Properties predicted by machine learning for known or invented materials (not first-principles results)

MgTi4(PO4)6 (R-3) by ML-r²SCAN (remark: without LO-TO splitting) => highest Γ-point phonon frequency 1243 1/cm
Mg<sub>7</sub>Ti<sub>8</sub>CuPd<sub>12</sub>O<sub>48</sub> (P2/m, #10) by ML-r2SCAN+U (remark: without LO-TO splitting) => highest Γ-point phonon frequency 754 1/cm
In3Sr2PaS6 (C2/m) by ML-r2SCAN+rVV10 (remark: without LO-TO splitting) => highest Γ-point phonon frequency 302 1/cm
K<sub>2</sub>Sr<sub>2</sub>Pu<sub>2</sub>SiNi<sub>2</sub>S<sub>10</sub> (P1, #1) by ML-r²SCAN (remark: without LO-TO splitting) => highest Γ-point phonon frequency 513 1/cm
HfZrRu<sub>4</sub>Si<sub>2</sub> (P4/mmm, #123) by ML-r²SCAN (remark: without LO-TO splitting) => highest Γ-point phonon frequency 295 1/cm
KYZrO<sub>4</sub> (P-42<sub>1</sub>m, #113) by ML-r²SCAN (remark: without LO-TO splitting) => highest Γ-point phonon frequency 727 1/cm
Ho<sub>3</sub>Co<sub>3</sub>Te<sub>2</sub>O<sub>15</sub> (P6<sub>3</sub>cm, #185) by ML-r2SCANh (remark: without LO-TO splitting) => highest Γ-point phonon frequency 781 1/cm
Ba2CuSi2O7 (P-421m) by ML-r²SCAN (remark: without LO-TO splitting) => highest Γ-point phonon frequency 1005 1/cm